Neither calculated nor measured, every value below is a machine-learned model's estimate of what the named method would find. Some random noise has been added.

In ML-predicted r2SCAN+rVV10, the relaxed work of separation (impurity left on the energetically preferred surface) associated with Sr(111)/N-ended ε-Fe2N-type Ta2N(-12-11) with 2.00 ML of C between film and substrate (remark: this method has passed no lab check, and failed one on pairs that react) is about 1.9 J/m².
The ML-predicted r2SCAN prediction for the work of separation (relaxed, with the impurity staying on whichever surface gives the lower energy) of the Mo(110)-on-TiO2-ended cubic perovskite-type SrTiO3(001) interface carrying 11.5 atoms of B per square nanometre (remark: not checked against measurements) is about 1.40 J/m2.
In ML-predicted r2SCAN+rVV10, the relaxed separation work (lower of the values for leaving the impurity on the film or on the substrate) associated with Sn(100) in contact with Ni2Si(210) (Co2Si structure) across an interface containing B impurities at 9.7e14 cm⁻² (remark: this method has passed no lab check, and failed one on pairs that react) is 1.4 J/m2.
What does ML-predicted r2SCAN give for the work of separation (relaxed separated slabs minus the joined interface, per unit area, with the impurity on its preferred side) of an interface holding 5.4 atoms of N per square nanometre between TiAl(101) and YF3(010) (β-YF3 structure) (remark: not checked against measurements)? about 0.79 J/m2.
Method: ML-predicted r2SCAN+rVV10; property: relaxed adhesion energy (work per area to split the interface, minimized over which surface keeps the impurity); structure: ζ-Fe2N-type W2C(101) coated with Zn(0001), with Mg at 0.36 monolayer coverage at the boundary (remark: this method has passed no lab check, and failed one on pairs that react); value: 1.66 J/m2.
ML-predicted r2SCAN+rVV10 predicts the separation energy per unit area (after relaxation, impurity kept on the side that minimizes the energy) for a film of Cu(111) on monoclinic tungsten trioxide-type WO3(010) with a sheet density of 4.5e14 C atoms per cm² at the interface (remark: this method failed a lab check: a work of adhesion's change between two substrates) to be 0.64 J/m².
For the relaxed separation energy per unit area for Ga2O3(010) (β-gallia structure) covered first with an amount of N equivalent to 0.24 ML and then with Rh(111) (remark: this method failed a lab check: a work of adhesion's change between two substrates), the ML-predicted r2SCAN+rVV10 value is 1.5 J/m².
If ML-predicted r2SCAN+rVV10 is used for the Ag(111)/ReB2(11-20) (rhenium diboride structure) boundary decorated with O impurities at 5.3e14 cm⁻² (remark: this method has passed no lab check, and failed one on pairs that react), the resulting relaxed separation work is 1.88 J/m2.
